Surrogate-model predictions

* cubic LaCd(110) on trigonal Er2O2Se(0001): ML-estimated r2SCAN+rVV10 (remark: this method failed a lab check: work of separation) W_sep 1.54 J m⁻²